Surrogate-model predictions

According to estimated HSE06, the (Ga$_{\mathrm{O}}$ + Mg$_{\mathrm{Sn}}$) complex in rutile SnO$_2$ has a binding energy (positive if they attract) (Ga_O(+1) + Mg_Sn(-2) → Ga_O–Mg_Sn(-1)) of 1.9 eV.
According to estimated HSE06, Be on Al's site next to interstitial F in alpha-Al2O3 (space group R-3c) has a binding energy (positive if they attract) (Fermi level at the valence band's top) of 0.56 eV.
At the ML-predicted HSE06 level, the (C$_{\mathrm{Zn}}$ + Mn$_{\mathrm{Zn}}$) complex in B4 ZnO (remark: shallow levels aren't counted) shows a transition level above valence band (+2/+1) of 2.17 eV.
According to ML-predicted HSE06, the (Bi$_{\mathrm{Ge}}$ + Na$_{\mathrm{i}}$) complex in diamond-cubic Ge (space group Fd-3m) has a binding energy (positive if they attract) (Fermi level at the conduction band's bottom) of 0.08 eV.
According to ML-estimated r2SCAN, migration of the arsenic interstitial in rhombohedral LiTaO$_3$ (1- charge state) has a migration barrier of 0.73 eV.
At the ML-predicted HSE06 level, the (Be$_{\mathrm{i}}$ + Na$_{\mathrm{i}}$) complex in wurtzite GaN (space group P6$_3$mc) shows a binding energy (positive if they attract) (between neutral defects) of -0.13 eV.
According to surrogate HSE06, the (Al$_{\mathrm{Hf}}$ + Na$_{\mathrm{Hf}}$) complex in ordered Hf$_{0.5}$Zr$_{0.5}$O$_2$ (space group Pc) (alloy with ordered site occupancy) (remark: shallow levels aren't counted) has a transition level above valence band (0/-1) of 1.14 eV.
According to ML-estimated r2SCAN, migration of the chromium interstitial in rock-salt MgO (neutral charge state) has a migration barrier of 0.48 eV.
At the surrogate HSE06 level, the (V$_{\mathrm{O}}$ + Cl$_{\mathrm{i}}$) complex in C-type Y$_2$O$_3$ shows a binding energy (positive if they attract) (between neutral defects) of 2.62 eV.
According to surrogate HSE06, the (Al$_{\mathrm{Zr}}$ + In$_{\mathrm{Zr}}$) complex in monoclinic ZrO$_2$ (space group P2$_1$/c) (remark: shallow levels aren't counted) has a transition level above valence band (+1/0) of 0.47 eV.
At the ML-estimated HSE06 level, the (Cl$_{\mathrm{i}}$ + Cu$_{\mathrm{i}}$) complex in c-Si (remark: shallow levels aren't counted) shows a transition level above valence band (+2/+1) of 0.47 eV.
At the ML-predicted HSE06 level, Nb on Zn's site next to interstitial N in InGaZnO4 (space group P2/m) (an ordered alloy) shows a binding energy (positive if they attract) (Nb_Zn(+2) + N_i(0) → Nb_Zn–N_i(+2)) of 1.7 eV.